At the ML-r²SCAN+rVV10 with HSE06 band edges level, Pm-3m NdHg(100) on 4H SiC(10-10) (remark: this method failed a lab check; 4f levels left out) shows an electron barrier of 1.8 eV.
At the ML-r2SCAN meta-GGA level, hexagonal Ni6YGe4 (#187) shows a bulk modulus of 165 GPa.
According to ML-RPBE, a (0001) slab of rhombohedral Ir3YB3 (#148) has an adsorption energy of H by RPBE of -0.6 eV.
At the ML-r²SCAN+rVV10 level, amorphous tin magnesium oxide (Sn0.86Mg0.14O1.86) (remark: a learned potential made the glass) shows a density of 6.3 g/cm³.
According to ML-r²SCAN+rVV10 with HSE06 band edges, the single-layer BiOI/HfTe2 interface (remark: this method failed a lab check) has an electron barrier of 0.0 eV.
According to ML-HSE06 hybrid DFT, triclinic SrBO2Cl (#1) has an estimated band gap of 6.5 eV.
At the ML-r2SCAN meta-GGA level, orthorhombic Fe5Rh2La (#71) shows a shear modulus of 46 GPa.
According to ML-r2SCAN meta-GGA, the dilute limit of Ti doping in Pd (palladium) has a heat of solution from its element of -3.2 eV.
At the ML-r2SCAN meta-GGA level, rhombohedral Li4VCo2H6Pd2 (#148) shows a plasma frequency of 2.3 eV.
According to ML-r²SCAN+rVV10 with HSE06 band edges, I4/mcm Mo2B(211) on F-43m AlSb(111)B (remark: this method failed a lab check) has an electron barrier of 1.1 eV.
According to ML-HSE06 hybrid DFT, P4H12N2O10Se2V2 (P-1) has an estimated band gap of 3.1 eV.
At the ML-r2SCAN meta-GGA level, amorphous SiO2/HfO2 with a mixed-oxide dipole layer (75% Sr, 25% Pr) (remark: a learned potential made the glass; this method failed a lab check; the HfO2 is largely crystalline) shows a threshold shift of -1.05 V.
At the ML-r2SCAN meta-GGA level, orthorhombic SnTcGaTa6 (#29) shows an estimated band gap of 0.0 eV.
According to ML-r2SCAN meta-GGA, monoclinic PtRuY4 (#15) has a shear modulus of 19 GPa.
At the ML-r²SCAN+rVV10 level, amorphous boron silicon zirconium oxide (Si/(B+Si+Zr) = 0.35, Zr/(B+Si+Zr) = 0.21) (remark: a learned potential made the glass) shows a formation energy of -2.9 eV/atom.
According to ML-r2SCAN meta-GGA, the ZnSc/amorphous ZrO2 interface (remark: a learned potential made the glass; this method failed a lab check) has an effective work function of 3.6 eV.
At the ML-r2SCAN meta-GGA level, cubic Pt6Pd8La9Ba (#215) shows a plasma frequency of 2.9 eV.
At the ML-r²SCAN+rVV10 level, Pt3Sn(111) on a brookite-structured TiO2(110) substrate (remark: this method failed a lab check) shows a work of separation of 0.7 J/m².
According to ML-r²SCAN+rVV10, the single-layer SnO/Zn(0001) interface has a unrelaxed work of separation of 0.4 J/m².
According to ML-r2SCAN meta-GGA, tetragonal Au7Ba2Ge (#115) has an estimated band gap of 0.0 eV.
According to ML-r2SCAN meta-GGA, orthorhombic Be3Cs4H10 (#64) has an energy of formation of -0.3 eV per atom.
At the ML-HSE06 hybrid DFT level, cubic Ga3InDy4O12 (#206) (remark: 4f levels left out) shows an estimated band gap of 4.6 eV.
At the ML-r2SCAN meta-GGA level, RuAl2C2 (R-3m) shows a shear modulus of 94 GPa.
According to ML-r²SCANh, the point defect V(O)^{0} in hexagonal BeTi2O (#194) (O-rich) has a defect formation energy of 6.2 eV.